# Neural-network predictions for real and hypothetical materials

[ML-PBE0] LiScGe2O6 in P21/m: static dielectric constant = 9.8
[ML-DFT-r2SCAN] Hf3CPN (0001) in No. 164: surface energy = 2.15 J/m2
[ML-DFT-r2SCAN] Ga4Pt6Rh11 in No. 6: estimated band gap = 0.00 eV
[ML-DFT-r2SCAN] amorphous 68.2SiO2·15.6P2O5·16.2MgO (remark: a learned potential made the glass): static dielectric constant = 4.48